Estimates for ideal, clean interfaces

ML-estimated r²SCAN+rVV10 predicts that R-3m Bi4Se3(0001) on P63/mmc Ti(10-10) has a work of separation W_sep of 3.28 J m⁻². ML-estimated r²SCAN+rVV10 gives a cubic DyH2(111)/monoclinic Pt5Se4(001) junction a work of separation W_sep of 1.99 J m⁻². ML-estimated r²SCAN+rVV10 gives Fm-3m PbF2(111) on P42/nmc HfO2(100) a work of separation W_sep of 1.44 J m⁻². ML-estimated r²SCAN+rVV10 gives a hexagonal MgMoN2(10-12)/tetragonal CdSnP2(100) junction a work of separation W_sep of 1.11 J m⁻².